Machine-learning estimates, not calculations

surrogate r2SCAN run on diamond, diffusing O interstitials with charge 0 finished: long-range migration barrier = 3.34 eV
surrogate HSE06 run on wurtzite ZnO (P63mc), single As atom replacing Zn adjacent to one Cu atom in place of a host Zn atom finished: charge-conserving binding energy for As_Zn(+1) + Cu_Zn(0) → As_Zn–Cu_Zn(+1) = 0.35 eV
estimated HSE06 run on Cu2O (Pn-3m), interstitial rhenium diffusion, cuprite, charge +2 finished: migration enthalpy = 1.05 eV
ML-estimated HSE06 run on monoclinic ZrO2, Li on Zr's site next to interstitial Ni finished: pair binding energy at total charge -3 = 1.1 eV
ML-estimated r2SCAN run on silicon, diffusing Ni interstitials in charge state +2 finished: rate-limiting migration barrier = 0.59 eV
ML-HSE06 run on rhombohedral perovskite LaAlO3, nearest-neighbour configuration of Na on the Al sublattice and Cd at a site normally held by La (remark: shallow levels aren't counted) finished: ε(-2/-3) − E_V = 1.39 eV
surrogate HSE06 run on zinc-blende ZnTe, substitutional In on the Zn sublattice next to N at a Te site finished: energy released by the reaction In_Zn(+1) + N_Te(-1) → In_Zn–N_Te(0) = 0.61 eV
surrogate HSE06 run on crystalline InGaZnO4, with Ga and Zn ordered in rows, complex of Al in place of one Zn atom and Ta on the Zn site (remark: shallow levels aren't counted) finished: position of the +3/+2 level above the VBM = 2.43 eV
ML-r2SCAN run on orthorhombic Si2N2O, interstitial Hf in charge state +4 finished: energy barrier for diffusion (excluding formation) = 1.57 eV
ML-estimated HSE06 run on alpha-quartz SiO2 (P3221), nearest-neighbor pair of an extra, interstitial K atom and As at an O site finished: binding energy for As_O(+2) + K_i(+1) → As_O–K_i(+3) = -0.69 eV
ML-predicted HSE06 run on wurtzite GaN (P63mc), C_Ga-F_N pair finished: E_B (neutral) = 2.12 eV
estimated HSE06 run on polar orthorhombic HfO2, Na occupying one Hf site and one Y atom in place of a host Hf atom on neighbouring sites finished: binding energy (positive if they attract) (between neutral defects) = 0.77 eV
estimated HSE06 run on HfZrO4 (Pc), Ag_Zr-Mg_Zr pair, an ordered alloy finished: binding energy (positive if they attract) (Ag_Zr(0) + Mg_Zr(0) → Ag_Zr–Mg_Zr(0)) = 1.28 eV
surrogate HSE06 run on θ-Al2O3, C_O-Mg_Al complex (remark: shallow levels aren't counted) finished: transition level above valence band (+1/0) = 2.96 eV
estimated HSE06 run on zinc-blende SiGe (F-43m), complex of substitutional Be on the Ge sublattice and substitutional In on the Ge sublattice, an ordered alloy (remark: shallow levels aren't counted) finished: -2/-3 level relative to the VBM = 0.43 eV
ML-estimated HSE06 run on rutile GeO2 (P42/mnm), C at an interstitial site with the Cu_Ge substitutional defect as its nearest neighbour (remark: shallow levels aren't counted) finished: transition level above valence band (-1/-2) = 3.55 eV